So the ML-estimated ionization potential I_p of MnNi2Sb2Te9S6 is 6.3 eV.